Estimated by a model fitted to DFT

4H-SiC in P63mc, Bi on C's site next to interstitial C
functional: estimated hybrid DFT (HSE06)
binding energy of the complex (Bi_C^• + C_i^•• → (Bi_C–C_i)^•••, energy released on pairing): -0.31 eV

InGaZnO4 (IGZO) in P2/m, La_Ga-Hf_In, ordered mixed crystal
functional: ML-hybrid DFT (HSE06)
binding energy of the complex (neutral pair from neutral constituents, energy released on pairing): 0.18 eV

2H-WS2 in P63/mmc, Ga on W's site next to a vacancy of W
functional: ML-predicted hybrid DFT (HSE06)
binding energy of the complex (neutral pair from neutral constituents, energy released on pairing): 1.13 eV

cubic yttrium oxide, Y_O-Cu_Y
functional: ML-predicted hybrid DFT (HSE06)
binding energy of the complex (Cu_Y^× + Y_O^••••• → (Cu_Y–Y_O)^•••••, energy released on pairing): 2.83 eV

zinc-blende ZnS in F-43m, Ti diffusing interstitially, charge state +4
functional: surrogate DFT (r2SCAN)
migration barrier: 1.82 eV

fcc silver in Fm-3m, Cu–vacancy pair moving on the Ag sublattice
functional: surrogate DFT (r2SCAN)
migration barrier: 0.62 eV

2H-tungsten diselenide, Zn_W-S_Se
functional: ML-estimated hybrid DFT (HSE06)
binding energy of the complex (S_Se^× + Zn_W^× → (S_Se–Zn_W)^×, energy released on pairing): 0.34 eV

c-boron nitride, Mg_B-Ba_B
functional: ML-hybrid DFT (HSE06)
remark: shallow levels aren't counted
(+/0) CTL below the CBM: 5.24 eV